Machine-learning estimates for materials that may not exist (not calculations).

crystal; symmetry; case; theory; result
TlLiPaBr6; P-31c; -; ML-r2SCAN+rVV10; crystal binding energy relative to isolated atoms 3.71 eV atom⁻¹
La2IrZn3; R-3m; -; ML-r2SCAN; interconnect figure of merit ρλ 13.7 ×10⁻¹⁶ Ω m²
KAl3(SeO4)2(OH)6; R-3m; -; ML-r2SCAN + SOC; bandgap (r2SCAN, SOC included) 5.42 eV
Be3SiSn2N6; I-42d; -; ML-r2SCAN; specific heat at constant volume at 298 K 0.479 J g⁻¹ K⁻¹
CsPbSbO3; P2_13; -; ML-r2SCAN; density of states effective mass for electrons 3.1 m_e
MgCdAgBSe4; Cm; -; ML-r2SCAN+rVV10; density of states effective mass for electrons 0.189 m_e
As2FeVO6; P2_1/c; -; ML-r2SCAN+U; zero-point energy correction 65.2 meV/atom
BaMgMn5H2F13; C2/c; at 300 K; ML-r2SCAN+U; median lifetime of the phonons responsible for heat conduction 5.3 ps
ScWIr4Ta2; P4/mmm; -; ML-r2SCAN; imaginary part of the dielectric constant due to interband transitions at 5 eV 14.6
Ba2GeOF6; Pmmn; -; ML-r2SCAN; highest zone-centre LO frequency 817 cm⁻¹
CuMo2O6; P-1; -; ML-HSE06; electronic contribution to the polarizability 16.7 Å³ per formula unit
ordered Ga0.5Al0.5SbSe4; P222; -; ML-r2SCAN+rVV10 shifted to the HSE06 gap; direct-transition absorption onset at α = 1 × 10⁴ cm⁻¹ 1.73 eV